compound & symmetry & case & functional & remark & result \\
\hline
MnRhIn2 & I4/mmm & neutral Mn vacancy, Mn-rich & ML-r2SCAN & - & formation energy 0.29 eV \\
Al0.875Ga0.125As0.3125P0.6875/AlAs0.4375P0.5625 on Ge(110) & - & - & ML-HSE06 + spin-orbit coupling & this method failed a lab check & electron barrier from the first layer into the second -0.03 eV \\